Sc2(SeO3)3 in P63/m, (10-10) surface, from the bulk band edges | ML-HSE | E$_{vac}$ − E$_{VBM}$ 8.31 eV